1. C6H18N4O4 (Amm2): ML-HSE06 hybrid DFT estimated band gap 6.0 eV